Approximate values from a learned model for known or invented materials (not calculations):

crystal & space group & system & functional & remark & result \\
\hline
BiRhWO6 & P3 & P on O's site & an ML model of the study of a defect (r²SCAN, against HSE06's band edges) & further charges may be stable & E$_{form}$ (mid-gap Fermi level, growth conditions favoring the defect) 6.5 eV \\
Fe$_{9}$Ga$_{9}$Hf$_{2}$Mn$_{4}$ & #65 & - & ML-GGA-PBEsol & - & formation enthalpy -0.2 eV per atom \\
amorphous HfLaBaSiON (21.5 at.% Hf, 9.4 at.% La, 4.2 at.% Ba, 2.6 at.% Si, 53.5 at.% O and 8.7 at.% N) & - & - & ML-r²SCAN & a learned potential made the glass & static relative permittivity 19 \\
CdZn3S4 & P-43m & Li on Cd's site, in the growth that favours it most & ML-r²SCAN with HSE06 band edges & further charges may be stable & defect formation enthalpy with the Fermi energy at midgap -0.1 eV \\
B$_{2}$IrPt$_{3}$ (311) surface & #12 & - & ML-r²SCAN & - & work function 5.4 eV \\
Ca$_{4}$O$_{8}$SiSn & #216 & - & ML-HSE & - & predicted E$_{gap}$ 4.0 eV \\
B-terminated MoB$_{2}$(0001)–Rh(001) interface & - & - & ML-r²SCAN+rVV10 & this method failed a lab check & interface separation energy 5.0 J m⁻² \\
YOCl homobilayer & - & - & ML-r²SCAN+rVV10 & this method failed a lab check & separation energy per unit area 0.27 J m⁻² \\
CuKPRb & #123 & - & ML-r²SCAN+rVV10 & - & hole mass 1.8 mₑ \\
Mg$_{2}$O$_{8}$Si$_{3}$ & #12 & Si$_\text{Mg}$ defect, growth conditions most conducive to defect formation & ML-r²SCAN with HSE06 band edges & further charges may be stable & defect formation enthalpy with the Fermi energy at midgap 2.0 eV \\
Pd dissolved in W at 750 K & - & - & ML-r²SCAN & - & free energy change per solute atom on segregation from the bulk to grain boundaries -1.5 eV \\
Pd4Pb4Ga & C2/m & - & ML-r²SCAN & - & rigidity modulus 20 GPa \\
CLiO$_{3}$Zr$_{6}$ & #166 & - & ML-HSE & - & predicted E$_{gap}$ 0.0 eV \\
amorphous tantalum germanium barium oxide (Ge/(Ta+Ge+Ba) = 0.39, Ba/(Ta+Ge+Ba) = 0.07) & - & - & ML-r²SCAN & a learned potential made the glass & static relative permittivity 13 \\
Ni$_{4}$B$_{3}$/ZnSe(001) & - & - & ML-r²SCAN & - & interfacial energy per unit area (γ$_{int}$) 1.6 J m⁻² \\
MoNi2Au & P4/mmm & - & ML-r²SCAN & - & rigidity modulus 78 GPa \\